{"compound": "(10-1) Hf15Sn3Se19 surface", "space_group": "P21/m", "method": "ML-DFT (r2SCAN)", "meta-GGA (r2SCAN) adsorption energy for *H [eV]": -0.41}
{"compound": "Hf3SnO7", "space_group": "Pca21", "system": "(100) surface", "method": "an ML model of the study of adsorption in HSE06+D4 (starting from r2SCAN's structures)", "HSE06-D4 adsorption energy of OH [eV]": 1.07}